{"compound": "amorphous Sc66Si21Sr13 oxide", "method": "ML-r2SCAN meta-GGA", "remark": "a learned potential made the glass", "formation energy [eV per atom]": -3.45}